compound	space group	system	theory	remark	result
(Lu,Sc)Ox-inserted amorphous SiO₂/HfO₂ (inserted cations: 50% Lu, 50% Sc)	-	-	ML-r2SCAN	a learned potential made the glass; this method failed a lab check; the HfO2 is largely crystalline	ΔVT -0.19 V
Mn1 O33 Sb11 Sc7	Cmcm	scandium-site vacancy, in the growth limit that most favours this defect	ML-r²SCAN with HSE06 band edges	further charges may be stable	defect formation energy with EF halfway between the VBM and CBM 1.1 eV
amorphous La₂O₃-Al₂O₃ (38 mol% Al₂O₃, balance La₂O₃)	-	-	ML-r²SCAN+rVV10	a learned potential made the glass	formation energy relative to the pure elements -3.6 eV per atom
B2 H6(110)	P2₁/c	-	ML-r2SCAN	-	ionization potential 8.2 eV
Na6 O2 Pd1(101̄4)	R3̄m	-	ML-r2SCAN	-	vacuum work function 2.4 eV
tetragonal γ-LiAlO₂(221)	-	from the bulk band edges	ML-r2SCAN	-	ionization potential 7.1 eV
La4 O9 Sr3	R3	-	ML-GW (G0W0@r²SCAN)	-	estimated Eg 5.2 eV
Co₇₉B₁₆Fe₅ glass	-	-	ML-r2SCAN	a learned potential made the glass	formation energy relative to the pure elements 0.0 eV per atom
Pt	-	dilute solid solution of rhodium	ML-r2SCAN	-	solution energy relative to the elemental solute -0.2 eV
Al4 Fe1 La1(111)	Cmcm	-	ML-r2SCAN	-	vacuum work function 3.7 eV
Ir2 Pt1 V3(110)	P4/mmm	-	ML-RPBE	-	surface energy per unit area 2.3 J/m2
Pt1 Te5 Zn6	Cmmm	-	ML-r2SCAN	-	free-carrier plasma frequency 1.6 eV
BiGeF7	P21	(201) surface, from the bulk band edges	ML-HSE06	-	ionization potential 10.1 eV
Hg8 Ni1(301)	I4/mmm	-	ML-r²SCAN+rVV10	-	vacuum work function 4.3 eV
amorphous Sn₀.₈₇Ta₀.₁₃O₁.₂₆N₀.₅₄	-	-	ML-r2SCAN	a learned potential made the glass	energy of formation (E_form) -1.4 eV per atom
K2 Se4 Zn1 Zr1	Fddd	-	ML-r²SCAN+rVV10	-	me* 1.4 mₑ
amorphous Hf₀.₉Si₀.₁O₁.₁₅N₀.₅₇	-	-	ML-r²SCAN+rVV10	a learned potential made the glass	Young's modulus E 159 GPa
Cu3Au(111) on BN(110) (zinc blende structure)	-	-	ML-r²SCAN+rVV10 with HSE06 band edges	-	electron injection barrier 2.6 eV
K (110) coating on LaInO₃ (100)	-	-	ML-r²SCAN+rVV10	this method failed a lab check	work of interfacial separation per unit area 0.8 J/m2
TiN (001) coating on CaMoO₄ (112)	-	-	ML-r²SCAN+rVV10	this method failed a lab check	work of interfacial separation per unit area 1.0 J/m2
amorphous MgO-P₂O₅ (molar ratio 75:25)	-	-	ML-r²SCAN+rVV10	a learned potential made the glass	volumetric mass density 2.9 g/cm^3
Si (110)/AuSn interface, with interfacial Cl	-	-	ML-r²SCAN with HSE06 band edges	this method failed a lab check	electron injection barrier 0.6 eV
a-HfSiO₄ with a Be₃Ir overlayer	-	-	ML-r2SCAN	a learned potential made the glass; this method failed a lab check	WF_eff 4.0 eV
B6 Rh9 Y2	P6/mmm	-	ML-r2SCAN	-	formation enthalpy -0.7 eV per atom
amorphous C60H27Mg13 at 1.668 g/cm³	-	-	ML-r²SCAN+rVV10	a learned potential made the glass	Young's modulus E 82 GPa
Cu₃Au (111)/monolayer GaS	-	-	ML-r²SCAN+rVV10	-	work per unit area to rigidly separate the interface 0.5 J/m2
Pb(001) on Ta2Si(101) (CuAl2 structure)	-	-	ML-r²SCAN+rVV10	this method failed a lab check	work of interfacial separation per unit area 2.0 J/m2
a-Hf₀.₈Ba₀.₂O₁.₈ in contact with InP	-	-	ML-r²SCAN with hybrid band edges	a learned potential made the glass; this method failed a lab check	conduction band offset Ec(Hf₀.₈Ba₀.₂O₁.₈) − Ec(InP) 2.7 eV
HfTh6ZrO16	P2/c	-	ML-r²SCAN+rVV10	-	effective mass of holes 2.2 mₑ
Cl48 Sb15 Y1(110)	Cm	-	ML-r²SCAN+rVV10	-	surface energy per unit area 0.2 J/m2
Cs1 Na1 Se1	P4/nmm	silicon in an interstitial position, in the growth limit that most favours this defect	ML-r²SCAN+rVV10 with HSE06 band edges	further charges may be stable	defect formation energy with EF halfway between the VBM and CBM 2.8 eV
a-HfO₂ with an Au₃Ba overlayer	-	-	ML-r2SCAN	a learned potential made the glass	unrelaxed Wad 1.6 J/m2